Crystal	Symmetry	Method	Cohesive energy Ec including the spin-orbit interaction [eV/atom]
Sc3Ge2S	P-3m1	ML-r2SCAN+rVV10	5.19
CaAgInSn	I4/mmm	ML-r2SCAN	2.95
K2NbCl6	P4/mnc	ML-r2SCAN+rVV10	3.77
WRh2Ir3	P4/mmm	ML-r2SCAN	6.38
GeTe3	P4/nmm	ML-r2SCAN+rVV10	2.57
Ca8Pd2Ir3	Cmmm	ML-r2SCAN	3.76
TiZnRhPt	Pmmm	ML-r2SCAN	4.95
Ag5Au6Ge	Immm	ML-r2SCAN	3.30
MgAgMoIr4Au	Cm	ML-r2SCAN	5.09
Tl3UNp2Te6	C2/m	ML-r2SCAN+rVV10	3.64
Mg5V2Mo3Pt30	I-42m	ML-r2SCAN	5.25
CaLiTeBr	R-3m	ML-r2SCAN+rVV10	3.62
Ba3MnRe2Ir9	P63/mmc	ML-r2SCAN	5.74
BiPdGe	R-3m	ML-r2SCAN	3.37
LiMgAl2	Fm-3m	ML-r2SCAN	2.70
Sc5RhIr4	P4/mmm	ML-r2SCAN	6.22
Na4BiCsO6	C2	ML-r2SCAN	3.29
Mg3IrZn8	R3m	ML-r2SCAN	2.16
Ba9Sr3Zr6Ti6O29	P2/m	ML-r2SCAN	6.41
VIrPdPt9	P-3m1	ML-r2SCAN	5.32
Ti2NbIr2CuAl2	P1	ML-r2SCAN	5.69
MoAu11Sn	C2/m	ML-r2SCAN	3.65
VAg2Au8	P-1	ML-r2SCAN	3.62
Au2AgSb	P21/c	ML-r2SCAN	3.13
Y5In2O2	Cmce	ML-r2SCAN	5.10
Tl4Sn5S12	P-1	ML-r2SCAN+rVV10	3.37
Ag12Rh3Sb	I-42m	ML-r2SCAN	3.25
SnMnIO6	P42nm	ML-r2SCAN	3.94
Ir2TaSn	P4/mmm	ML-r2SCAN	6.24
Sc3PtCu2	P-3m1	ML-r2SCAN	4.83
Ti4CoCu	P4/m	ML-r2SCAN	4.69
K3SiPo3	C2/c	ML-r2SCAN+rVV10	2.49